Machine-learning estimates for real and hypothetical materials (not calculations)

With ML-r2SCAN+rVV10 with HSE06 band edges, we obtain for Ho on Cd's site in CdZnTe2 (R3m) (remark: further charges may be stable; 4f levels left out) a (+1/0) charge transition level above the VBM of 1.6 eV.
With ML-r2SCAN with HSE06 band edges, we obtain for the Nb_Zr defect in ordered Zr0.5Ti0.5O2 (P2/c, No. 13) (remark: further charges may be stable) a (+1/0) charge transition level above the VBM of 3.5 eV.
Calculations on the Mn_Sc defect in ScBO3 (scandium orthoborate) (R-3c, No. 167) with ML-r2SCAN with HSE06 band edges (remark: further charges may be stable) yield a (+1/0) charge transition level above the VBM of 2.2 eV.
Calculations on the V_O defect in CdC4O2H4Cl2 (C2/m, No. 12) with ML-DD-RSH-CAM (remark: further charges may be stable) yield a (+1/0) charge transition level above the VBM of 2.4 eV.
With ML-r2SCAN with HSE06 band edges, we obtain for the Be_i defect in ordered BeTe0.6S0.4 (C2/c, No. 15) (remark: further charges may be stable) a (+1/0) charge transition level above the VBM of 2.0 eV.
Calculations on the Sc_Mg defect in Sc2MgGeN4 (I-42m, No. 121) with ML-HSE06 (remark: further charges may be stable) yield a (+1/0) charge transition level above the VBM of 3.5 eV.
With ML-r2SCAN with HSE06 band edges, we obtain for the Pd_In defect in ordered In0.5Al0.5N (I-42d, No. 122) (remark: further charges may be stable) a (+1/0) charge transition level above the VBM of 1.0 eV.
Calculations on the Nb_Hf defect in HfCa2O4 (Pbam, No. 55) with ML-HSE06 (remark: further charges may be stable) yield a (+1/0) charge transition level above the VBM of 3.7 eV.
With ML-HSE06, we obtain for the Zr_Sc defect in ScLaGe2O7 (P2_1/c, No. 14) (remark: further charges may be stable) a (+1/0) charge transition level above the VBM of 5.1 eV.
Calculations on the Cr_Cu defect in CuYTeS (P2_1/c, No. 14) with ML-r2SCAN with HSE06 band edges (remark: further charges may be stable) yield a (+1/0) charge transition level above the VBM of 0.5 eV.
With ML-HSE06, we obtain for the W_Ta defect in TaScBa2O6 (Fm-3m, No. 225) (remark: further charges may be stable) a (+1/0) charge transition level above the VBM of 3.6 eV.
With ML-r2SCAN with HSE06 band edges, we obtain for the In_Al defect in ordered In0.5Al1.5O3 (Pca2_1, No. 29) (remark: further charges may be stable) a (+1/0) charge transition level above the VBM of 0.8 eV.
With ML-HSE06, we obtain for the S_As defect in AgSrAsO4 (Cmcm, No. 63) (remark: further charges may be stable) a (+1/0) charge transition level above the VBM of 3.0 eV.
With ML-r2SCAN with HSE06 band edges, we obtain for F vacancy in InNbF8 (P-1) (remark: further charges may be stable) a (+1/0) charge transition level above the VBM of 5.2 eV.
With ML-HSE06, we obtain for the Si_N defect in W2Zr3Sm2N10 (I4/mmm, No. 139) (remark: further charges may be stable; 4f levels left out) a (+1/0) charge transition level above the VBM of 1.4 eV.
With ML-DD-RSH-CAM, we obtain for Mg on Cu's site in Cu3PS4 (I-42m) (remark: further charges may be stable) a (+1/0) charge transition level above the VBM of 2.4 eV.